Values estimated by a neural network (not first-principles results).

| Crystal | Theory | Remark | Mass density (ρ) [g/cm^3] |
|---|---|---|---|
| amorphous Hf0.69Al0.15Ti0.08Zr0.08O1.925 | ML-r2SCAN+rVV10 | a learned potential made the glass | 8.05 |